compound; space group; system; functional; remark; result
Zn2SiO4; Cmmm; F on O's site; ML-hybrid DFT (HSE06); further charges may be stable; (+/0) thermodynamic transition level above the valence band edge 4.0 eV
Al0.9375Ga0.0625P/AlAs heterojunction (substrate: In0.3125Ga0.6875As(001)); -; -; ML-HSE06 + spin-orbit coupling; this method failed a lab check; valence band offset Ev(Al0.9375Ga0.0625P) − Ev(AlAs) -0.2 eV
BaHf0.75Ti0.25O3/PbHfO3 heterojunction (substrate: K0.5Ag0.5Ta0.75Sb0.25O3(001)); -; -; an ML model of a dielectric-dependent hybrid + spin-orbit coupling; this method failed a lab check; conduction band offset Ec(PbHfO3) − Ec(BaHf0.75Ti0.25O3) -0.4 eV
monoclinic Pb2TmSbO6; C2/c; -; ML-DFT (r2SCAN); without LO-TO splitting; maximum zone-center phonon frequency (no LO-TO splitting) 736 cm⁻¹
amorphous tantalum silicon magnesium oxide (Si/(Ta+Si+Mg) = 0.31, Mg/(Ta+Si+Mg) = 0.05); -; -; ML-DFT (r2SCAN); a learned potential made the glass; per-atom formation energy -2.9 eV/atom
orthorhombic ZrCr2N; Cmmm; interchange of one Cr atom and one Zr atom, charge: 0; ML-DFT (r2SCAN); -; total energy change on exchanging the positions of two nearby atoms 2.4 eV
cubic BaAuSb(110) surface; F-43m; -; ML-DFT (r2SCAN); -; E_surf 0.4 J/m2
tetragonal Ba2SnO4; I4/mmm; In_Sn; ML-hybrid DFT (HSE06); further charges may be stable; (0/-) thermodynamic transition level above the valence band edge 0.7 eV
Fm-3m ScSb(100) on I-42d CuPN2(110), fit 2; -; -; ML-r2SCAN+rVV10 with HSE06 band edges; this method failed a lab check; electron barrier height 1.9 eV
Sc2PtIn; Pmm2; -; ML-DFT (r2SCAN); -; predicted bandgap 0.0 eV
Ta2AlC/InAlAs2(001) contact; -; -; ML-DFT (r2SCAN); -; interfacial energy 0.8 J/m2
SrDyCuSe3; Pnma; -; ML-DFT (r2SCAN); -; hole effective mass mp* 0.9 m_0
In3Si on amorphous HfO2; -; -; ML-DFT (r2SCAN); a learned potential made the glass; ideal work of separation with unrelaxed surfaces 0.6 J/m2
Ag; P63/mmc; dilute P solute; ML-DFT (r2SCAN); -; enthalpy of solution from the pure element 0.7 eV
Zr3Ir/3C-SiC(001) contact; -; -; ML-r2SCAN with HSE06 band edges; this method failed a lab check; electron barrier height 0.3 eV
LaGa0.25Y0.75O3/BiScO3 heterojunction (substrate: GdScO3(001)); -; -; an ML model of a dielectric-dependent hybrid + spin-orbit coupling; this method failed a lab check; valence band offset Ev(LaGa0.25Y0.75O3) − Ev(BiScO3) -0.9 eV
InSb(110)/Si(110) heterostructure, fit 2; -; -; ML-r2SCAN+rVV10 with HSE06 band edges; -; valence band offset Ev(InSb) − Ev(Si) 0.1 eV
rhombohedral Mn2Co4Si(10-17) surface; R-3m; -; ML-DFT (r2SCAN); -; E_surf 2.1 J/m2
trigonal TbAl2Si2; P-3m1; -; ML-DFT (r2SCAN); -; room-temperature resistivity 15 μΩ cm
monoclinic PtAl31Bi16As16; C2; -; ML-hybrid DFT (HSE06); -; predicted bandgap 0.2 eV
a-SiO2/aluminum oxide/a-HfO2 heterostructure; -; -; ML-DFT (r2SCAN); "a learned potential made the glass; this method failed a lab check; the HfO2 is largely crystalline"; ΔVth 0.20 V
VP2Ir3O12; C2221; neutral Ir vacancy, Ir-rich; ML-r2SCAN+rVV10; -; formation enthalpy 1.0 eV
orthorhombic ScTi2Pb; Cmcm; -; ML-DFT (r2SCAN); -; G-modulus 48 GPa
TaAl3/InAlP2(001) contact; -; -; ML-r2SCAN with HSE06 band edges; this method failed a lab check; electron barrier height 0.9 eV
ML SnO supported on CoSi2(110); -; -; ML-r2SCAN+rVV10 with HSE06 band edges; this method failed a lab check; electron barrier height 1.6 eV
ML h-BN supported on Bi(01-12); -; -; ML-r2SCAN+rVV10 with HSE06 band edges; this method failed a lab check; electron barrier height 2.9 eV
Sr2GeAs2; Pmc21; -; ML-DFT (r2SCAN); -; bulk modulus B0 42 GPa
hexagonal PuH3(10-11) surface; P6_3/mmc; from the bulk band edges; ML-DFT (r2SCAN); -; ionisation energy 4.2 eV
Gd3Si5 on H-terminated diamond(001); -; -; ML-r2SCAN with HSE06 band edges; "this method failed a lab check; 4f levels left out"; electron barrier height 3.9 eV
orthorhombic MnFeRhAu3(131) surface; Cmmm; -; ML-DFT (r2SCAN); -; E_surf 1.3 J/m2
Sc2MgAu3; P-3m1; -; ML-DFT (r2SCAN); -; ħω_p 4.4 eV
orthorhombic Ti3GeOAs; Pmma; -; ML-DFT (r2SCAN); -; predicted bandgap 0.0 eV